Formula	Space group	Method	√⟨v_F²⟩ [×10⁵ m/s]
CaSc5Hf3	P6_3/mcm, hexagonal	ML-DFT (r2SCAN)	1.98